Approximate values: calculated results with some random noise added.

If approximate r2SCAN+rVV10 with HSE06 band edges is used for cubic K(100) on an orthorhombic Ta3N5(110) substrate (remark: this method failed a lab check: a barrier's change between two metals on one substrate), the resulting Schottky barrier to the valence band is about 2.13 eV.
As for Cmce Ga(001) on Pmn21 Cu2MgSiS4(110) (remark: this method failed a lab check: a barrier's change between two metals on one substrate), the Schottky barrier to the valence band with approximate r2SCAN+rVV10 with HSE06 band edges comes out at about 1.6 eV.
Density functional theory with approximate r2SCAN with HSE06 band edges puts the Schottky barrier to the valence band for the Hf2Ga3/SiGe(110) interface (remark: this method failed its lab check) at about 0.20 eV.
When Fm-3m Co2FeAl(100) on I-42m Ag2ZnSnS4(001) (remark: this method failed a lab check: a barrier's change between two metals on one substrate) is treated with approximate r2SCAN+rVV10 with HSE06 band edges, the Schottky barrier to the valence band is 1.3 eV.
If approximate r2SCAN with HSE06 band edges is used for the SiO2–Ta3Hf interface (remark: a learned potential made the glass; doubtful), the resulting Schottky barrier to the valence band is about 5.3 eV.
The approximate r2SCAN with HSE06 band edges number for the Schottky barrier to the valence band of the HfSiO4–crystalline Ti3TaN4 interface (remark: a learned potential made the glass; doubtful) is about 4.79 eV.
Based on approximate r2SCAN with HSE06 band edges, the Schottky barrier to the valence band for Cr3Si on Si(001), with segregated Ca (remark: this method failed its lab check) is estimated at 0.48 eV.
If approximate r2SCAN+rVV10 with HSE06 band edges is used for orthorhombic CaAg(010) on a hexagonal CdS(10-10) substrate (remark: this method failed a lab check: a barrier's change between two metals on one substrate), the resulting Schottky barrier to the valence band is 2.24 eV.
For the Schottky barrier to the valence band of VNi2 on InP(001) (remark: this method failed its lab check), approximate r2SCAN with HSE06 band edges yields 0.8 eV.
Result for the interface between Al0.8Si0.2O0.97N0.42 and GaN (remark: a learned potential made the glass), approximate r2SCAN with hybrid band edges level, valence band offset (VBO, hole barrier): 0.31 eV.
Note on Al on GaN(10-10) (remark: this method failed its lab check): Schottky barrier to the valence band with approximate r2SCAN with HSE06 band edges is 2.35 eV.
We consider BiOCl monolayer in contact with 1T-TaS2 (remark: this method failed a lab check: a barrier's change between two contacts, against spectra), for which the approximate r2SCAN+rVV10 with HSE06 band edges Schottky barrier to the valence band is 2.62 eV.
Approximate r2SCAN+rVV10 with HSE06 band edges predicts the Schottky barrier to the valence band for monolayer WSSe (Se side down) on NbN(100) (remark: this method failed a lab check: a barrier's change between two contacts, against spectra) to be 1.33 eV.
If you need the Schottky barrier to the valence band for the ZrO2–Ba3Ni interface (remark: a learned potential made the glass; doubtful), approximate r2SCAN with HSE06 band edges gives 4.9 eV.
